Surrogate-model predictions for real and hypothetical materials (not calculations)

TiSnGa2O6 (space group R-3) | ML-HSE06 | electronic dielectric constant 4.6
HgAs2S4 (space group P1) | ML-HSE06 | electronic dielectric constant 7.2
Al3LuNaF13 (space group R-3m) | ML-r²SCAN | electronic dielectric constant 1.9
Zn4YLa3O10 (space group I-4m2) | ML-r²SCAN | electronic dielectric constant 4.5
SnTi3O8 (space group P2) | ML-HSE06, on the structure from r²SCANh | ε_∞ (HSE06) 5.3
CrCeNa2F8 (space group P-1) | ML-r²SCAN+U and HSE06 | electronic dielectric constant 2.2
Cu2Mn3HfF17 (space group P2) | ML-HSE06 | electronic dielectric constant 2.7
Zr2Ti3Ag2WO14 (space group P21/m) | ML-r²SCAN | electronic dielectric constant 5.4
BaSeO3 (barium selenite) (space group R3m) | ML-r²SCAN | electronic dielectric constant 3.5
Bi4W2TeO15 (space group P1) | ML-r²SCAN | electronic dielectric constant 5.6
BaPr2Sn4O12 (space group Fd-3m) | ML-HSE06, on the structure from r²SCAN | ε_∞ (HSE06) 3.9
V4Ga2S7 (space group C2/m) | ML-HSE06 | electronic dielectric constant 8
Ga6Ge2PbO12 (space group Ama2) | ML-r²SCAN | electronic dielectric constant 3.7
C16H13ClO3 (space group P-1) | ML-r²SCAN and r²SCAN+rVV10 | electronic dielectric constant 3.0
SbAsO4 (space group P21/m) | ML-HSE06 | electronic dielectric constant 3.7
ReDyNa2O6 (space group P21/c) | ML-r²SCAN | electronic dielectric constant 4.7